Predictions of a model fitted to DFT for possibly hypothetical materials (not calculations)

Calculations on Y4SbO4I (P-1, triclinic) with ML-r2SCAN+D4 yield a modulus of rigidity (G) of 38 GPa.

With ML-DFT-r2SCAN, we obtain for Rh4Mo4S11 (Pbam) (remark: without LO-TO splitting) an ω_max(Γ) of 437 cm⁻¹.

With ML-r2SCAN+rVV10, we obtain for Imma BaPbO3(110) on P42/mnm SnO2(110) (remark: this method failed a lab check) a work of separation of 1.8 J m⁻².

With ML-r2SCAN+rVV10, we obtain for Bi2Te3 monolayer on a RuAl(110) electrode an unrelaxed W_sep of 2.3 J m⁻².

Calculations on a-In–Ga–Ge–O (37 at.% In, 1.6 at.% Ga, 1.2 at.% Ge and 60.2 at.% O) with ML-r2SCAN+rVV10 (remark: a learned potential made the glass) yield a volumetric mass density of 6.8 g/cm^3.

With ML-r2SCAN+rVV10, we obtain for a bilayer of VRuTe4 (remark: this method failed a lab check) a work of separation of 0.38 J m⁻².

Calculations on SnSe monolayer on a ZrN(100) electrode with ML-r2SCAN+rVV10 with HSE06 band edges (remark: this method failed a lab check) yield an electron Schottky barrier of 0.2 eV.

Calculations on ZrSe2 monolayer on a Rh(111) electrode with ML-r2SCAN+rVV10 yield an unrelaxed W_sep of 1.6 J m⁻².

With ML-r2SCAN+rVV10, we obtain for a (100) slab of ZrGaO4 (C2/m, monoclinic) a surface energy γ of 0.8 J m⁻².

Calculations on the (100) surface of Ac2GeTe (I41/amd) with ML-DFT-r2SCAN yield a work function φ of 3.3 eV.

Calculations on Be2MgS3 (Cc, monoclinic) with ML-DFT-r2SCAN yield a κL (avg., isotopically pure, 300 K, r2SCAN-BTE) of 22 W/(m K).

Calculations on cadmium metavanadate (C2/m, monoclinic) with ML-DFT-r2SCAN (remark: without LO-TO splitting) yield an ω_max(Γ) of 941 cm⁻¹.